These calculated values have been blurred a little, so none is exact

Calculations on the N_O-V_Al complex in α-Al2O3 with approximate HSE06 (remark: N_O–v_Al(-4) may not be converged; N_O–v_Al can rearrange into a lower defect; v_Al can rearrange into a lower defect) yield a defect-pair binding energy for N_O(-1) + v_Al(-3) → N_O–v_Al(-4) of -0.94 eV.